A fitted model's guesses for known or invented materials:

Zr5Te4(100) (I4/m)/strontium telluride (100) (Fm-3m) interface by ML-r2SCAN+rVV10 (remark: this method failed a lab check) → ideal work of separation 0.3 J/m^2